Surrogate-model predictions

formula, functional, remark, work of separation (WoS) [J/m^2]
film of TaN(10-11) [P-62m] on CaWO4(001), ML-r2SCAN+rVV10, this method failed a lab check: work of separation, 1.68
film of Ag(110) on MoO3(100), ML-r2SCAN+rVV10, this method failed a lab check: work of separation, 0.81